Estimates, from a fitted model

# ML-estimated highest phonon frequency [cm⁻¹]; ML-estimated volume per atom [Å³ per atom]; ML-estimated bulk modulus [GPa]; ML-estimated thermal conductivity [W m⁻¹ K⁻¹]; ML-estimated Young's modulus [gigapascals]
Fm-3m Ge0.2O0.8 = 1073, 14.09, 27.8, 6.2, 56
Ca(FeAs3)4 = 325, 16.88, 120, 3.29, 182
Na0.6Cs0.4Cl = 196, 28.7, 20.3, 1.11, 27.0
As1.8P0.2O3 = 965, 15.46, 21.6, 1.75, 36.1
Na2Mn3CoO8 = 661, 11.23, 91, 3.24, 110
Co(ClO3)3 = 1246, 14.29, 21.7, 2.13, 32.2
Li2CoSn3O8 = 731, 11.03, 141, 3.72, 165
Na2MnH9 = 2005, 9.71, 21.8, 2.68, 37.3
H4PbBr4O2 = 2332, 19.26, 15.7, 0.65, 17.2
Ca2Zn2As2O = 420, 18.88, 67, 2.11, 105
NLi4IO4 = 1163, 12.59, 34.6, 1.21, 48.0
CuCe0.98Y0.02O2.975 = 609, 12.16, 149, 3.95, 162
Na7Mn12Sb12 = 213, 25.2, 30.7, 2.57, 39.7
PrAg3Br6 = 188, 28.4, 26.0, 0.258, 22.1
CaMgNiN2 = 758, 13.52, 92, 6.5, 143
Ba3Hg2F8 = 370, 18.81, 50, 1.38, 48.6